Surrogate-model predictions for known or invented materials.

Formula  Theory  Remark  Separation work [J/m²]
hexagonal KSnAs(10-10) on cubic HfO$_{2}$(110)  ML-r2SCAN+rVV10  this method failed a lab check  0.77
Cmcm LaRh(010) on Cmc21 Bi2SiO5(110), fit 2  ML-r2SCAN+rVV10  this method failed a lab check  2.15
tetragonal TaO$_{2}$(100) on hexagonal SrPd$_{5}$(0001)  ML-r2SCAN+rVV10  this method failed a lab check  1.92
P-3m1 ZrSe2(0001) on C2221 BaNb2O6(010)  ML-r2SCAN+rVV10  this method failed a lab check  0.34
P63/mmc Cr2AlC(0001) on Fm-3m TiC(100)  ML-r2SCAN+rVV10  this method failed a lab check  4.30
rhombohedral Y$_{6}$WO$_{12}$(11-20) on cubic ScAl$_{3}$(100)  ML-r2SCAN+rVV10  this method failed a lab check  1.32
Fd-3m TiW(110) [bcc (110)] on I-42d CuAlTe2(110)  ML-r2SCAN+rVV10  this method failed a lab check  2.31
rhombohedral Sb$_{2}$TeSe$_{2}$(0001) on 4H SiC(0001)A, lattice match 2  ML-r2SCAN+rVV10  this method failed a lab check  1.68